| Compound | Functional | Barrier height ΦBn [eV] |
|---|---|---|
| boron phosphide (110) (zinc blende type) with a cobalt aluminide (110) overlayer | ML-r2SCAN+rVV10 with HSE06 band edges | 1.3 |
| yttrium orthoaluminate (010) (orthorhombic perovskite type) with a cobalt(0001) overlayer | ML-r2SCAN+rVV10 with HSE06 band edges | 4.0 |